{"formula": "Mg2Au5Al", "sg": "Pbam", "xc": "ML-DFT-r2SCAN", "plasma frequency [eV]": 7.00}
{"formula": "FeBe12", "sg": "I4/mmm, tetragonal", "xc": "ML-DFT-r2SCAN", "plasma frequency [eV]": 3.91}
{"formula": "InTi2Ta2N3", "sg": "P63/mmc, hexagonal", "xc": "ML-DFT-r2SCAN", "plasma frequency [eV]": 2.29}
{"formula": "Na2Ag13Br17Cl3", "sg": "C2", "xc": "ML-r²SCAN+rVV10", "plasma frequency [eV]": 1.08}